ML-r²SCAN predicts that FeTi<sub>3</sub>Te<sub>6</sub> (R-3, No. 148) has a free-carrier plasma frequency of 1.78 eV.
ML-r2SCAN, quasi-harmonic to first order predicts that Au3As (I-43d) has a r2SCAN-calculated average linear thermal expansivity at T = 300 K of 15.6 ×10⁻⁶ K⁻¹.
ML-r²SCAN gives NiRh3Cd2 (Cmmm) a ΔH<sub>f</sub> of -0.04 eV per atom.
ML-r2SCAN+rVV10 gives ordered Ba<sub>0.5</sub>Ca<sub>0.5</sub>Se (Pmmn, No. 59) a compression modulus of 45.6 GPa.